| crystal | space group | theory | remark | result |
|---|---|---|---|---|
| La0.5Y0.5Al0.5In0.5O3/LaScO3 on CaZr0.5Ge0.5O3(001) | - | an ML model of a dielectric-dependent hybrid with spin–orbit coupling | this method failed a lab check | CBO (second layer − the first layer) -0.03 eV |
| (213̄1) Th3Pd5-type Er₃Si₅ surface | - | ML-RPBE | - | RPBE ΔE_ads(*O) -1.78 eV |
| (103) Pt₃Ir₃GaMg surface | P4/mmm | an ML model of the study of adsorption in HSE06 (starting from r²SCAN's structures) | - | hydrogen adsorption energy calculated with the HSE06 hybrid functional -0.86 eV |
| (203) Bi₂PtY₅ surface | Pnma | ML-r²SCAN+rVV10 | - | γ_surf 1.10 J m-2 |
| iron (110)/lithium niobate-type lithium tantalate (101̄0) interface | - | ML-r²SCAN+rVV10 with HSE06 band edges | - | n-type Schottky barrier height 1.13 eV |
| amorphous Zn48Si29Ge23 oxide | - | ML-r2SCAN | a learned potential made the glass | DC dielectric constant 8.5 |
| a-Si₂₈.₄Y₈.₉Sr₁.₆O₃₉.₇N₂₁.₄ | - | ML-r²SCAN with HSE06's shift | a learned potential made the glass; this method failed a lab check | predicted Tauc optical gap 4.94 eV |
| bismuth (0001)/X2 oxyorthosilicate-type yttrium orthosilicate (001) interface | - | ML-r²SCAN+rVV10 with HSE06 band edges | - | n-type Schottky barrier height 3.65 eV |